Rough figures, taken from calculations and perturbed at random

Calculations on Si on N's site next to a vacancy of N in beta-Si3N4 (space group P63/m) with approximate HSE06 yield a binding energy (positive if they attract) (Fermi level at mid-gap) of 1.83 eV.

With approximate HSE06, we obtain for F on O's site next to N on O's site in Si2N2O (space group Cmc21) a binding energy (positive if they attract) (Fermi level at the valence band's top) of -0.33 eV.